Calculated results with some random noise added

Task: estimate the approximate HSE06 hybrid DFT result for the Ti(Al)-Ga(Al) complex in α-alumina.
Answer: donor level (0/+1) above Ev 4.56 eV

Q: What does approximate HSE06 hybrid DFT give for Ga on In's site next to N on O's site in bixbyite In2O3 (Ia-3)?
A: The donor level (0/+1) above Ev is 1.71 eV.